Neural-network predictions for possibly hypothetical materials (not first-principles results):

Within ML-r2SCAN+rVV10, glassy Te<sub>46</sub>Nb<sub>27</sub>Se<sub>27</sub> (remark: a learned potential made the glass) is found to have an energy of formation of -0.39 eV atom⁻¹. Within ML-DFT-r2SCAN, the (100) surface of Zn8Se7O (space group F-43m) is found to have a surface energy γ of 0.51 J/m2. monoclinic Ca<sub>4</sub>AsI<sub>5</sub> (space group C2/m) was studied in ML-DFT-r2SCAN, where its compression modulus equals 18.7 GPa. Within ML-DFT-r2SCAN, the (10-1) surface plane of monoclinic Zr<sub>2</sub>Zn<sub>2</sub>InGa (space group Pm) is found to have a work function φ of 4.12 eV. β-Al0.5Ga1.5O3/β-Al1.25Ga0.75O3 on β-Al0.5Ga1.5O3(−201) was studied in an ML model of a dielectric-dependent hybrid+SOC (remark: this method failed a lab check), where its CBO (β-Al<sub>1.25</sub>Ga<sub>0.75</sub>O<sub>3</sub> − β-Al<sub>0.5</sub>Ga<sub>1.5</sub>O<sub>3</sub>) equals 0.71 eV. tetragonal TaNb<sub>4</sub>Bi<sub>4</sub> (space group I4/m) was studied in ML-r2SCAN+rVV10, where its compression modulus equals 77 GPa. Migration of the magnesium vacancy in tetragonal NaMgSb (space group P4/nmm) (ion charge: 2, path: the easiest) was studied in ML-r2SCAN on a learned potential's paths, where its barrier height for migration equals 0.69 eV. Within ML-DFT-r2SCAN, YScPdGa (space group Amm2) is found to have an ω<sub>p</sub> of 3.20 eV. the interface of In<sub>0.5</sub>Ga<sub>0.5</sub>P with In<sub>0.25</sub>Ga<sub>0.75</sub>P grown on GaAs(001) was studied in ML-HSE06+SOC (remark: this method failed a lab check), where its CBO (In<sub>0.25</sub>Ga<sub>0.75</sub>P − In<sub>0.5</sub>Ga<sub>0.5</sub>P) equals 0.07 eV. Within ML-DFT-r2SCAN, monoclinic LiTm<sub>6</sub>Te<sub>3</sub>S<sub>3</sub>F<sub>7</sub> (space group C2/m) is found to have a m<sub>e</sub>* of 0.73 mₑ. cubic K<sub>2</sub>PrZr(PO<sub>4</sub>)<sub>3</sub> (space group P2<sub>1</sub>3) was studied in ML-DFT-r2SCAN, where its compression modulus equals 64 GPa. trigonal Mg<sub>2</sub>Ga<sub>2</sub>SeS<sub>4</sub> (space group P-3m1) was studied in ML-rev-vdW-DF2, where its E<sub>form</sub> equals -1.04 eV atom⁻¹.